Learned estimates of DFT results.

We ran ML-r²SCAN with HSE06 band edges on a fluorine-on-oxygen substitution in barium lanthanum platinum oxide (BaLa2PtO5) (space group P4/mbm, No. 127) (growth conditions giving the lowest defect formation energy) (remark: further charges may be stable) and found that its formation energy for E_F in the middle of the band gap is 1.12 eV. We ran ML-r²SCAN with HSE06 band edges on W on Hf's site in Er2HfS5 (space group Pnma) (in the growth that favours it most) (remark: further charges may be stable) and found that its formation energy for E_F in the middle of the band gap is 1.05 eV. We ran ML-r²SCAN with HSE06 band edges on a copper-on-lithium antisite defect in CuLiGeS4 (space group I-4, No. 82) (growth conditions giving the lowest defect formation energy) (remark: further charges may be stable) and found that its formation energy for E_F in the middle of the band gap is 0.02 eV. We ran ML-r²SCAN with HSE06 band edges on a selenium-on-gallium antisite defect in Ga2GeSe (space group I-42d, No. 122) (growth conditions giving the lowest defect formation energy) (remark: further charges may be stable) and found that its formation energy for E_F in the middle of the band gap is 2.64 eV. When a magnesium vacancy defect in chalcopyrite MgSnSb2 (growth conditions giving the lowest defect formation energy) is calculated with ML-r²SCAN+rVV10 with HSE06 band edges (remark: further charges may be stable), the formation energy for E_F in the middle of the band gap is 1.47 eV. We ran ML-r²SCAN with HSE06 band edges on a tin-on-indium substitution in orthorhombic InVO4 (growth conditions giving the lowest defect formation energy) (remark: further charges may be stable) and found that its formation energy for E_F in the middle of the band gap is -0.41 eV. When a vanadium-on-magnesium substitution in Mg3GeO (space group Pnma, No. 62) is calculated with an ML model of the study of a defect (r²SCAN, against HSE06's band edges) (remark: further charges may be stable), the defect formation energy E_f (E_F at midgap, most favorable chemical potentials) is 1.52 eV. We ran ML-r²SCAN with HSE06 band edges on a fluorine-on-oxygen substitution in GeO2 (space group P42/mnm, No. 136) (growth conditions giving the lowest defect formation energy) (remark: further charges may be stable) and found that its formation energy for E_F in the middle of the band gap is -0.33 eV. When an aluminum-on-tellurium substitution in silver scandium telluride (AgSc5Te8) (space group F-43m, No. 216) (growth conditions giving the lowest defect formation energy) is calculated with ML-r²SCAN+rVV10 with HSE06 band edges (remark: further charges may be stable), the formation energy for E_F in the middle of the band gap is 3.25 eV. We ran ML-r²SCAN+rVV10 with HSE06 band edges on interstitial W in CdZn3Te4 (space group P-43m) (in the growth that favours it most) (remark: further charges may be stable) and found that its formation energy for E_F in the middle of the band gap is 4.21 eV. When a fluorine interstitial in copper indium tin selenide (CuInSnSe4) (space group I-4, No. 82) is calculated with an ML model of the study of a defect (r²SCAN, against HSE06's band edges) (remark: further charges may be stable), the defect formation energy E_f (E_F at midgap, most favorable chemical potentials) is 1.04 eV. When a strontium-on-silver substitution in Ag3SbSe2S2 (space group C2, No. 5) (growth conditions giving the lowest defect formation energy) is calculated with ML-r²SCAN+rVV10 with HSE06 band edges (remark: further charges may be stable), the formation energy for E_F in the middle of the band gap is 1.15 eV. We ran an ML model of the study of a defect (r²SCAN, against HSE06's band edges) on a lithium interstitial in calcium aluminum oxide (Ca12Al14O33) (space group I-4, No. 82) (remark: further charges may be stable) and found that its defect formation energy E_f (E_F at midgap, most favorable chemical potentials) is -0.98 eV. We ran ML-r²SCAN with HSE06 band edges on a nitrogen-on-sulfur substitution in NaSbS2 (space group C2/c, No. 15) (growth conditions giving the lowest defect formation energy) (remark: further charges may be stable) and found that its formation energy for E_F in the middle of the band gap is 2.26 eV. When Li on Mg's site in Mg2(BO3)F (space group Pnma) (in the growth that favours it most) is calculated with ML-r²SCAN with HSE06 band edges (remark: further charges may be stable), the formation energy for E_F in the middle of the band gap is -0.16 eV. We ran ML-r²SCAN with HSE06 band edges on C on P's site in Rb2Mg2Al4P4O11 (space group P21) (in the growth that favours it most) (remark: further charges may be stable) and found that its formation energy for E_F in the middle of the band gap is 2.83 eV.